Crystal & Symmetry & Method & Work function [eV] \\
\hline
MgTeFe$_4$O$_8$ (100) surface & F-43m & ML-r2SCAN & 4.4 \\
Nb$_3$Rh$_4$Ta (100) surface & I4/mmm & ML-r2SCAN & 4.5 \\